# Estimates from a network trained on simulations

We ran ML-r²SCAN with HSE06 band edges on the SiGe (110)–Hf5Si3 interface (remark: this method failed a lab check) and found that its electron Schottky barrier is 0.57 eV.
We ran ML-r²SCAN with hybrid band edges on amorphous SiTiO4 on monolayer MoS2 (remark: a learned potential made the glass; this method failed a lab check) and found that its electron barrier from MoS2 into SiTiO4 is 1.19 eV.